Q: What does ML-DFT-r2SCAN give for tetragonal AlGaPt2Y (I-4m2, tetragonal)?
A: The formation energy per atom is -1.12 eV/atom.

Q: What does ML-r²SCAN+U give for the (310) facet of cubic VMg3O4 (Pm-3m, cubic)?
A: The valence band maximum below the vacuum level is 2.42 eV.

Task: estimate the ML-r²SCAN+rVV10 result for monoclinic MgInCa2As (P21/m, monoclinic).
Answer: formation energy per atom -0.78 eV/atom

Q: What does an ML model of a dielectric-dependent hybrid with spin–orbit coupling give for La0.5Y0.5ScO3/CaHfO3 on BiScO3(001) (remark: this method failed a lab check)?
A: The conduction-band offset (CaHfO3 minus La0.5Y0.5ScO3) is -0.13 eV.